Estimated by a model fitted to DFT

{"formula": "F-43m SiC(110) on P63mc GaN(0001)B", "xc": "estimated r2SCAN+rVV10", "work of separation [J m⁻²]": 2.59}
{"formula": "ZnGeN2(010) with a cubic C(110) overlayer", "xc": "estimated r2SCAN+rVV10", "work of separation [J m⁻²]": 2.42}
{"formula": "I41/amd Sn(101) on Pm-3m Pd3Sn(110)", "xc": "estimated r2SCAN+rVV10", "work of separation [J m⁻²]": 2.95}
{"formula": "Fm-3m Au(110) on I41md TaAs(103)", "xc": "estimated r2SCAN+rVV10", "work of separation [J m⁻²]": 1.82}